Estimated by a model fitted to DFT

β-W(110)/ZrIr3(111) junction | ML-predicted r²SCAN+rVV10 | work of separation W_sep 5.36 J/m²
Rh(100)/Ti4O5(001) junction | ML-predicted r²SCAN+rVV10 | work of separation W_sep 3.85 J/m²
Au(110)/AuBr(001) junction | ML-predicted r²SCAN+rVV10 (remark: this method failed a lab check: work of separation) | work of separation W_sep 0.5 J/m²
MgPd(100)/LiO(10-12) junction | ML-predicted r²SCAN+rVV10 (remark: this method failed a lab check: work of separation) | work of separation W_sep 6.21 J/m²
Pt(111) on TiO2(101) (rutile structure) | ML-predicted r²SCAN+rVV10 (remark: this method failed a lab check: a work of adhesion's change between two substrates) | work of separation W_sep 1.09 J/m²
TaB(111)/PdCoO2(01-12) junction | ML-predicted r²SCAN+rVV10 | work of separation W_sep 3.16 J/m²
YB4(100)/Ga2Te5(100) junction | ML-predicted r²SCAN+rVV10 (remark: this method failed a lab check: work of separation) | work of separation W_sep 1.67 J/m²
Pm-3m LaSn3(111) on Pm-3n V3Ge(111) | ML-predicted r²SCAN+rVV10 | work of separation W_sep 2.89 J/m²
WSi2(110)/NiB(110) junction | ML-predicted r²SCAN+rVV10 | work of separation W_sep 4.08 J/m²
CoSn2(110)/BeO(0001)A junction | ML-predicted r²SCAN+rVV10 (remark: this method failed a lab check: work of separation) | work of separation W_sep 0.87 J/m²
Ca(100)/NbRuSb(100) junction | ML-predicted r²SCAN+rVV10 (remark: this method failed a lab check: work of separation) | work of separation W_sep 1.98 J/m²
YPt2(110)/HfB2(10-11) junction | ML-predicted r²SCAN+rVV10 | work of separation W_sep 3.49 J/m²
NdZn(110)/MgSc2S4(110) junction | ML-predicted r²SCAN+rVV10 (remark: this method failed a lab check: work of separation) | work of separation W_sep 1.38 J/m²
Fm-3m Pd(100) on R-3m LaCuO2(01-12) | ML-predicted r²SCAN+rVV10 (remark: this method failed a lab check: work of separation) | work of separation W_sep 1.44 J/m²
AlGaAs2(112) [zincblende (110)]/CaZrO3(100) junction | ML-predicted r²SCAN+rVV10 | work of separation W_sep 1.65 J/m²
MgCN2(01-12)/CsO(011) junction | ML-predicted r²SCAN+rVV10 | work of separation W_sep 0.33 J/m²
Pt2Ge(10-10)/TbN(100) junction | ML-predicted r²SCAN+rVV10 (remark: this method failed a lab check: work of separation) | work of separation W_sep 2.24 J/m²
R-3m Y2C(0001) on Cmcm TaB(001) | ML-predicted r²SCAN+rVV10 | work of separation W_sep 2.68 J/m²
tetragonal BaTiO3(110)/monoclinic BiVO4(11-1) junction | ML-predicted r²SCAN+rVV10 | work of separation W_sep 0.79 J/m²
Zn(0001) on RuO2(101) (rutile structure) | ML-predicted r²SCAN+rVV10 (remark: this method has passed no lab check, and failed one on pairs that react) | work of separation W_sep 1.59 J/m²
R-3m Sr3P2O8(01-12) on Fd-3m Bi2Sn2O7(110) | ML-predicted r²SCAN+rVV10 | work of separation W_sep 0.91 J/m²
Rh(001) on TeO2(101) (paratellurite structure) | ML-predicted r²SCAN+rVV10 (remark: this method failed a lab check: a work of adhesion's change between two substrates) | work of separation W_sep 1.26 J/m²
MoGe2(100)/ScTe(10-10) junction | ML-predicted r²SCAN+rVV10 | work of separation W_sep 1.06 J/m²
Al(111)/SrO2(001) junction | ML-predicted r²SCAN+rVV10 (remark: this method failed a lab check: work of separation) | work of separation W_sep 5.92 J/m²